Crystal  Symmetry  Case  Theory  Result
Yb(100) [Fm-3m]/SrP(10-10) [P-62m] interface  -  -  ML-r2SCAN+rVV10  dipole-induced potential shift at the interface 0.5 eV
La3MnInS7  No. 173  T = 300 K  ML-DFT-r2SCAN  volumetric heat capacity at constant volume 1.6 MJ/(m³ K)
ordered Mg0.5Zn0.5Cu  No. 225  -  ML-DFT-r2SCAN  imaginary part of the interband dielectric function at 0.5 eV 23
CoCa2ZnF8  No. 10  -  ML-r2SCAN shifted to the HSE06 gap  ideal solar cell efficiency for a 0.5 μm thick absorber with direct absorption only 0 %
BiSiSe2  No. 33  -  ML-DFT-HSE06  net magnetization 0.00 μ_B/atom
F-43m LuNiSb(110) on C2/c SnNb2O6(100)  -  -  ML-r2SCAN+rVV10  dipole-induced potential shift at the interface 0.1 eV
EuAsO2Br  No. 11  -  ML-DFT-r2SCAN  separation between the lowest conduction band and the next one of the same spin 0.1 eV
Ag5FeO4  No. 61  -  ML-r2SCAN+U  separation between the lowest conduction band and the next one of the same spin 0.3 eV